Surrogate-model predictions for materials that may not exist (not first-principles results):

Within ML-DFT (r2SCAN), the (001) surface of HfGeSi (Cmcm) is found to have a surface energy of 1.3 J/m².
Within ML-DFT (r2SCAN), Sr3MgB4O10(21-30) (P-62c) is found to have a surface energy of 1.0 J/m².
Ni4Al11(1 1 1) (P-1) was studied in ML-DFT (r2SCAN), where its surface energy equals 1.4 J/m².
The (0001) surface of LuFeTeO6 (P-31c) was studied in ML-r2SCAN+U, where its surface energy equals 1.3 J/m².
Within ML-r2SCAN+rVV10, InSbSiSe5(1 1 0) (Pc) is found to have a surface energy of 0.3 J/m².
Within ML-DFT (r2SCAN), Sc2NiGa(1 1 1) (Fm-3m) is found to have a surface energy of 1.5 J/m².
Mg2InAl(0001) (R-3m) was studied in ML-DFT (r2SCAN), where its surface energy equals 0.6 J/m².
CoPt2N7F24(12-32) (R3m) was studied in ML-r2SCAN+rVV10, where its surface energy equals 0.2 J/m².
Within ML-DFT (r2SCAN), the (11-20) surface of CuS (P63/mmc) is found to have a surface energy of 0.4 J/m².
KCu7Ga8O16(0 1 0) (C2/m) was studied in ML-DFT (r2SCAN), where its surface energy equals 1.0 J/m².
Within ML-DFT (r2SCAN), the (301) surface of CoHF2 (P4/mbm) is found to have a surface energy of 0.6 J/m².
Within ML-r2SCAN+rVV10, InCr3S5(1 0 0) (C2/m) is found to have a surface energy of 0.6 J/m².
Within ML-DFT (r2SCAN), a (11-22) slab of nickel monoboride (NiB) (P-6m2) is found to have a surface energy of 1.8 J/m².
Within ML-DFT (r2SCAN), CrFeRh2(1 0 7) (I4/mmm) is found to have a surface energy of 2.4 J/m².
Sr3Cu4Te4P4Pt2(0 3 1) (Pmmm) was studied in ML-r2SCAN+rVV10, where its surface energy equals 0.7 J/m².
Within ML-DFT (r2SCAN), Nb2In7Ge2C7(01-12) (P-3m1) is found to have a surface energy of 0.7 J/m².